Estimated by a model fitted to DFT

Formula	System	Method	Charge-neutral pair binding energy [eV]
polar orthorhombic HfO2	Hf_O-La_Hf pair	ML-predicted HSE06	3.94